Estimated by a model fitted to DFT

According to estimated r2SCAN+rVV10, NdCd(100) on top of LuMg(110) has a work of separation (WoS) of 2.01 J m-2.

At the estimated r2SCAN+rVV10 level, Ta₂C(0001) on top of YGe(001) shows a work of separation (WoS) of 3.03 J m-2.

According to estimated r2SCAN+rVV10, FeRh(100) on top of MoSe₂(0001) (remark: this method failed a lab check: work of separation) has a work of separation (WoS) of 1.68 J m-2.

According to estimated r2SCAN+rVV10, P21/c Pd7Se2(001) on R-3m La2GeI2(0001) (remark: this method failed a lab check: work of separation) has a work of separation (WoS) of 0.48 J m-2.

At the estimated r2SCAN+rVV10 level, Cu₂ZnGeTe₄(100) on top of PdSe₂(001) shows a work of separation (WoS) of 0.28 J m-2.

At the estimated r2SCAN+rVV10 level, Nb₅N₆(0001) on top of AuZn(100) shows a work of separation (WoS) of 2.2 J m-2.

According to estimated r2SCAN+rVV10, CuAl(001) on top of Ti₃AlC(110) has a work of separation (WoS) of 4.05 J m-2.

At the estimated r2SCAN+rVV10 level, Mg₂Si(111) on top of BP(110) shows a work of separation (WoS) of 0.86 J m-2.

At the estimated r2SCAN+rVV10 level, an In(101)/Ti-terminated tetragonal perovskite-type PbTiO₃(100) stack (remark: this method failed a lab check: a work of adhesion's change between two substrates) shows an interfacial cleavage energy of 0.65 J m-2.

At the estimated r2SCAN+rVV10 level, Tm₂O₂S(011̄1) on top of BiGaO₃(001) shows a work of separation (WoS) of 1.02 J m-2.

At the estimated r2SCAN+rVV10 level, Ti₆Ge₅(010) on top of MnPt(001) shows a work of separation (WoS) of 3.45 J m-2.

According to estimated r2SCAN+rVV10, Ca(001) on Sr-ended SrHfO3(101) (orthorhombic perovskite structure) (remark: this method failed a lab check: a work of adhesion's change between two substrates) has an interfacial cleavage energy of 0.66 J m-2.

According to estimated r2SCAN+rVV10, an Os(0001)/ZrO₂(001) (baddeleyite type) stack (remark: this method failed a lab check: a work of adhesion's change between two substrates) has an interfacial cleavage energy of 1.66 J m-2.

According to estimated r2SCAN+rVV10, Ga₂AsP(001) [zincblende (100)] on top of RbAu(110) has a work of separation (WoS) of 0.83 J m-2.

At the estimated r2SCAN+rVV10 level, KMnF₃(100) on top of Cu₃TaTe₄(100) shows a work of separation (WoS) of 0.68 J m-2.

According to estimated r2SCAN+rVV10, MgPd(110) on top of SrGa₄O₇(001) (remark: this method failed a lab check: work of separation) has a work of separation (WoS) of 1.66 J m-2.

At the estimated r2SCAN+rVV10 level, Pd₁₆S₇(110) on top of ScPt(110) shows a work of separation (WoS) of 3.2 J m-2.

According to estimated r2SCAN+rVV10, YZn(111) on top of trigonal GeO₂(101̄0) (remark: this method failed a lab check: work of separation) has a work of separation (WoS) of 3.65 J m-2.

According to estimated r2SCAN+rVV10, Ir₂P(100) on top of ZnAl₂Se₄(100) (remark: this method failed a lab check: work of separation) has a work of separation (WoS) of 1.71 J m-2.

According to estimated r2SCAN+rVV10, Fd-3m LaNi2(100) on Imm2 Cu2SnTe3(010) has a work of separation (WoS) of 2.37 J m-2.

At the estimated r2SCAN+rVV10 level, Fm-3m Au(100) on P63/mmc Pt2B(0001) shows a work of separation (WoS) of 3.12 J m-2.

According to estimated r2SCAN+rVV10, Ag(110) on top of hexagonal CdSe(101̄0) (remark: this method failed a lab check: work of separation) has a work of separation (WoS) of 0.95 J m-2.

At the estimated r2SCAN+rVV10 level, a Pd(001)/TaN(112̄0) (ε-TaN type) stack (remark: this method has passed no lab check, and failed one on pairs that react) shows an interfacial cleavage energy of 2.45 J m-2.

According to estimated r2SCAN+rVV10, Pm-3n V3Ge(100) on P-3m1 La2O3(0001) (remark: this method failed a lab check: work of separation) has a work of separation (WoS) of 1.75 J m-2.